# ML estimates for real and hypothetical materials (not simulated directly)

ML-r2SCAN+rVV10 run on Mg8Se7S (space group F-43m) finished: vibrational free energy at 600 K = -139 meV atom⁻¹
ML-r²SCAN run on triclinic Na₂Hf₂Ti₂Cu₂O₁₁ (space group P1̄, no. 2) finished: vibrational free energy at 600 K = -58 meV atom⁻¹
ML-r²SCAN run on triclinic Lu₄Sn₃O₁₂ (space group P1̄, no. 2) finished: vibrational free energy at 600 K = -57 meV atom⁻¹
ML-r2SCAN+U run on cubic CdMnFe₄O₈ (space group F4̄3m, no. 216) finished: vibrational free energy at 600 K = -50 meV atom⁻¹
ML-r²SCAN run on tetragonal Th(In₂S₆)₂ (space group I4₁/a, no. 88) finished: vibrational free energy at 600 K = -147 meV atom⁻¹
ML-r2SCAN+rVV10 run on monoclinic TcO₃Cl (space group P2₁/c, no. 14) finished: vibrational free energy at 600 K = -83 meV atom⁻¹
ML-r²SCAN run on orthorhombic Sc₂Cr₃O₁₂ (space group Pbcn, no. 60) finished: vibrational free energy at 600 K = -42 meV atom⁻¹
ML-r2SCAN+U run on rhombohedral FeAcF₆ (space group R3̄, no. 148) finished: vibrational free energy at 600 K = -111 meV atom⁻¹